{"compound": "orthorhombic SrTi4CdBr6F6", "space_group": "Cmc21", "method": "ML-DFT-HSE06", "predicted minimum vertical gap between the valence and conduction bands [eV]": 2.6}
{"compound": "monoclinic Mg3Ti3Al2Ga4O18", "space_group": "P21/c", "method": "ML-GW (G₀W₀@r2SCAN)", "predicted minimum vertical gap between the valence and conduction bands [eV]": 5.6}
{"compound": "triclinic C16H17N3O4", "space_group": "P-1", "method": "ML-DFT-HSE06", "predicted minimum vertical gap between the valence and conduction bands [eV]": 3.1}
{"compound": "rhombohedral SrFeMoSb2(PO4)6", "space_group": "R3", "method": "ML-r2SCAN+U", "predicted minimum vertical gap between the valence and conduction bands [eV]": 1.1}